Task: estimate the ML-r2SCAN+rVV10 result for Ni(001) on KTaO3(110) (cubic perovskite structure) (remark: this method failed a lab check).
Answer: interfacial cleavage energy 1.39 J m⁻²

Q: What does ML-r2SCAN+rVV10 give for Pd(111) on Nb2O5(111) (B-type pentoxide structure) (remark: this method failed a lab check)?
A: The interfacial cleavage energy is 1.06 J m⁻².

Task: estimate the ML-r2SCAN+rVV10 result for Fe(110) on PdSi(011) (MnP structure) (remark: this method failed a lab check).
Answer: interfacial cleavage energy 3.51 J m⁻²

Task: estimate the ML-r2SCAN+rVV10 result for AgMg (110)/cubic perovskite-type KTaO$_{3}$ (110) (remark: this method failed a lab check).
Answer: interfacial cleavage energy 0.99 J m⁻²

Q: What does ML-r2SCAN+rVV10 give for RuAl(110) on WO2(100) (tugarinovite structure) (remark: this method failed a lab check)?
A: The interfacial cleavage energy is 2.19 J m⁻².

Q: What does ML-r2SCAN+rVV10 give for AgMg(110) on SrHfO3(001) (orthorhombic perovskite structure) (remark: this method failed a lab check)?
A: The interfacial cleavage energy is 1.22 J m⁻².

Task: estimate the ML-r2SCAN+rVV10 result for Al$_{3}$Sc (111)/Mo-ended CuAl2-type Mo$_{2}$B (001) (remark: this method failed a lab check).
Answer: interfacial cleavage energy 4.00 J m⁻²

Task: estimate the ML-r2SCAN+rVV10 result for Pb (111)/orthorhombic perovskite-type YAlO$_{3}$ (100) (remark: this method failed a lab check).
Answer: interfacial cleavage energy 0.59 J m⁻²

Task: estimate the ML-r2SCAN+rVV10 result for Cu (111)/Sr-ended orthorhombic perovskite-type SrHfO$_{3}$ (010) (remark: this method failed a lab check).
Answer: interfacial cleavage energy 0.93 J m⁻²

Q: What does ML-r2SCAN+rVV10 give for Os (0001)/fluorite-type CaF$_{2}$ (111) (remark: this method failed a lab check)?
A: The interfacial cleavage energy is 0.53 J m⁻².

Q: What does ML-r2SCAN+rVV10 give for NiAl (110)/Mn5Si3-type Ti$_{5}$Si$_{3}$ (10$\bar{1}$0) (remark: this method failed a lab check)?
A: The interfacial cleavage energy is 3.33 J m⁻².

Task: estimate the ML-r2SCAN+rVV10 result for CoAl(110) on Nb2O5(111) (B-type pentoxide structure) (remark: this method failed a lab check).
Answer: interfacial cleavage energy 1.27 J m⁻²

Q: What does ML-r2SCAN+rVV10 give for Fe (110)/N-ended ε-Fe2N-type Ta$_{2}$N (0001) (remark: this method failed a lab check)?
A: The interfacial cleavage energy is 3.42 J m⁻².

Task: estimate the ML-r2SCAN+rVV10 result for Ni (001)/MnP-type PtSi (011) (remark: this method failed a lab check).
Answer: interfacial cleavage energy 3.62 J m⁻²

Task: estimate the ML-r2SCAN+rVV10 result for In (101)/rock salt-type LiCl (110) (remark: this method failed a lab check).
Answer: interfacial cleavage energy 0.30 J m⁻²

Q: What does ML-r2SCAN+rVV10 give for La (111)/rock salt-type ZrN (110) (remark: this method failed a lab check)?
A: The interfacial cleavage energy is 3.11 J m⁻².

Task: estimate the ML-r2SCAN+rVV10 result for Os (0001)/ThH2-type Pt$_{2}$Si (100) (remark: this method failed a lab check).
Answer: interfacial cleavage energy 4.05 J m⁻²

Task: estimate the ML-r2SCAN+rVV10 result for Bi (0001)/rhenium trioxide-type ReO$_{3}$ (110) (remark: this method failed a lab check).
Answer: interfacial cleavage energy 0.44 J m⁻²

Task: estimate the ML-r2SCAN+rVV10 result for Cu (001)/rock salt-type SrO (001) (remark: this method failed a lab check).
Answer: interfacial cleavage energy 0.91 J m⁻²

Task: estimate the ML-r2SCAN+rVV10 result for Bi (0001)/CuAl2-type W$_{2}$B (101) (remark: this method failed a lab check).
Answer: interfacial cleavage energy 2.03 J m⁻²

Task: estimate the ML-r2SCAN+rVV10 result for CuZn (110)/fluorite-type PbF$_{2}$ (110) (remark: this method failed a lab check).
Answer: interfacial cleavage energy 0.48 J m⁻²

Q: What does ML-r2SCAN+rVV10 give for Mg (0001)/antifluorite-type Li$_{2}$O (111) (remark: this method failed a lab check)?
A: The interfacial cleavage energy is 0.27 J m⁻².

Task: estimate the ML-r2SCAN+rVV10 result for In (101)/rock salt-type KBr (110) (remark: this method failed a lab check).
Answer: interfacial cleavage energy 0.29 J m⁻²

Q: What does ML-r2SCAN+rVV10 give for CuAu (101)/orthorhombic perovskite-type YAlO$_{3}$ (100) (remark: this method failed a lab check)?
A: The interfacial cleavage energy is 1.09 J m⁻².